Crystal & Symmetry & Method & ε(0) \\
\hline
barium strontium beryllium oxide BaSrBeO3 & P2_1/c & ML-HSE06 & 16.2 \\